Machine-learning estimates, not calculations

| Crystal | Space group | System | Theory | Result |
|---|---|---|---|---|
| 4H-SiC | - | P(C)–Mg(C) pair | ML-HSE06 | binding energy (positive if bound) for Mg(C)^2+ + P(C)^+ -> (Mg(C)–P(C))^3+ -0.44 eV |
| monoclinic HfO2 | P2_1/c | V(Hf)–Fe(Hf) pair | ML-predicted HSE06 | binding energy (positive if bound) for Fe(Hf)^- + V(Hf)^2- -> (Fe(Hf)–V(Hf))^3- 0.14 eV |